Estimates, from a fitted model

Exercise 4. Use the fact that the ML-estimated formation enthalpy of AgSbF4 is -1.91 eV per atom.
Exercise 4. Use the fact that the ML-estimated formation enthalpy of TeOF4 is -1.74 eV per atom.
Exercise 4. Use the fact that the ML-estimated formation enthalpy of the cadmium nitride CdN7 is 0.51 eV per atom.
Exercise 4. Use the fact that the ML-estimated formation enthalpy of HfNi5 is -0.35 eV per atom.